Estimated by a model fitted to DFT

theta-aluminium oxide, Si atom occupying an Al lattice site next to a P atom occupying an O lattice site; ML-estimated HSE06 (remark: shallow levels aren't counted); ε(0/+) − E_v: 2.29 eV
gallium mononitride (GaN), Mg atom occupying a Ga lattice site next to an As atom occupying a Ga lattice site; estimated HSE06 (remark: shallow levels aren't counted); ε(-/+) − E_v: 2.93 eV